ML-r2SCAN+rVV10 with HSE06 band edges gives the NbC(100)–monolayer SnO interface (remark: this method failed a lab check) a Schottky barrier to the conduction band of 1.3 eV.
ML-r2SCAN with HSE06's shift gives non-crystalline (Hf0.79Ge0.21)O2 (remark: a learned potential made the glass; this method failed a lab check) an estimated band gap energy by the Tauc method of 5.3 eV.
ML-r2SCAN+rVV10 gives C10H15ClCuN2O2S (P-1) a hole effective mass of 18 m_0.
ML-r2SCAN+rVV10 gives monoclinic C6H14N8O4 (P2_1/c) a hole effective mass of 7 m_0.
ML-r²SCAN gives orthorhombic Cu2PdSn (Pmmn) an estimated band gap of 0.0 eV.
ML-r2SCAN+rVV10 predicts that Sr3GaP3 (Cmce) has a bulk modulus B of 52 GPa.
ML-r2SCAN+rVV10 gives Tl2SiSnTe2O5 (I4/mcm) a G-modulus of 24 GPa.
ML-r2SCAN+rVV10 predicts that hexagonal WS2(0001) on cubic La2O3(110) (remark: this method failed a lab check) has a work of separation per unit area of 0.4 J m⁻².
ML-r²SCAN predicts that hexagonal Sc2CrC3 (10-12) (P6_3/mmc) has an E_vac − E_F of 3.4 eV.
ML-r2SCAN with hybrid band edges predicts that an a-Hf0.9Ti0.1O1.71N0.19/Si gate stack (remark: a learned potential made the glass; this method failed a lab check) has an electron injection barrier of 1.0 eV.
ML-HSE06+SOC gives the junction between InAs1−xPx (x = 0.875) and InxAl1−xP (x = 0.75) on InSb(110) (remark: this method failed a lab check) a valence-band offset (InAs0.125P0.875 minus In0.75Al0.25P) of 0.0 eV.
ML-HSE06 predicts that C10H11BrO3 (Cc) has an estimated band gap of 4.4 eV.
ML-r2SCAN+rVV10 with HSE06 band edges gives Pm-3m CuAu3(110) on F-43m BAs(110) (remark: this method failed a lab check) a Schottky barrier to the conduction band of 1.4 eV.
ML-r2SCAN and r2SCAN+rVV10 predicts that tetragonal K4Ti2OBr10 (I4/mmm) has a static relative permittivity of 10.
ML-r²SCAN gives the (0001) surface of BBi (P-3m1) a *CO adsorption energy ΔE from r2SCAN of -0.1 eV.
ML-HSE06 gives monoclinic HoGa2Sb3 (010) (Cc) (from the bulk band edges) (remark: 4f levels left out) a valence band maximum below the vacuum level of 4.5 eV.
ML-r2SCAN+rVV10 predicts that rhombohedral Li3Tl3MgBr8 (R-3m) has an electron effective mass m* of 0.5 m_0.
ML-HSE06 gives monoclinic KMo5O13 (100) (P2_1) (from the bulk band edges) a valence band maximum below the vacuum level of 5.7 eV.
ML-r²SCAN predicts that non-crystalline Si31.9Mg4.5Y1.1O47.5N15 (remark: a learned potential made the glass) has a formation energy of -2.4 eV/atom.
ML-r²SCAN gives cubic Bi12ZrO20 (I23) a static relative permittivity of 49.
ML-r2SCAN+rVV10 predicts that non-crystalline germanium-silicon-selenium (8 at.% Ge, 12 at.% Si and 80 at.% Se) (remark: a learned potential made the glass) has a density (d) of 3.9 g/cm^3.
ML-r2SCAN+rVV10 with HSE06 band edges predicts that TiO2(101) (I4_1/amd)/chalcopyrite AgAlTe2(101) has a valence-band offset (TiO2 minus AgAlTe2) of -3.1 eV.
ML-r2SCAN+rVV10 gives the (010) surface of Gd2SCl4 (Cc) a valence band maximum below the vacuum level of 7.2 eV.
ML-r²SCAN gives hexagonal DyScB4Pd3C2 (P-6) an electrical resistivity at 300 K of 34 μΩ·cm.
ML-r2SCAN+rVV10 predicts that amorphous Hf82Cu18 oxide (remark: a learned potential made the glass) has an elastic modulus of 141 GPa.
ML-r2SCAN with HSE06 band edges predicts that RhTe2 on ZnO(000-1) (remark: this method failed a lab check) has a Schottky barrier to the conduction band of 1.7 eV.
ML-r²SCAN gives the (01-15) surface of Mg3HfCu8 (R3m) an E_vac − E_F of 4.1 eV.
ML-r²SCAN predicts that ZrNi3 on α-Ga2O3(0001) has an interface energy E_int of -1.3 J m⁻².
ML-r²SCAN predicts that non-crystalline Hf21.5Al7.4Si6.3O60.9N3.9 (remark: a learned potential made the glass) has a static dielectric constant of 14.
ML-r²SCAN gives Co3Rh on amorphous ZrO2 with 7 O/nm² between them (remark: a learned potential made the glass; this method failed a lab check) an effective work function of 5.3 eV.
ML-r2SCAN with HSE06 band edges predicts that Li substituting for Ca (LiCa) in trigonal calcium selenate (P3_121) (remark: further charges may be stable) has a transition level ε(0/+) measured from the VBM of 1.1 eV.
ML-r²SCAN gives amorphous Al81Se10P9 oxide (remark: a learned potential made the glass) a static dielectric constant of 8.